Properties predicted by machine learning for materials that may not exist (not first-principles results):

RbLa7Co2Cu14O32 in Cmcm, no. 63 was studied in ML-r2SCAN+U shifted to the HSE06 gap, where its E_onset (direct absorption, α = 1/μm) equals 1.4 eV.
Within ML-r2SCAN + SOC, RbLiThSe3 in Cmcm is found to have a conduction-band spin-splitting constant α of 0.000 eV Å.
NiAlF5 in C2/c was studied in ML-r2SCAN+U, where its valence-band density-of-states effective mass equals 15 m₀.
Th2N2S in I4/mmm, no. 139 was studied in ML-r2SCAN meta-GGA, where its hole polaron effective mass equals 1.1 m₀.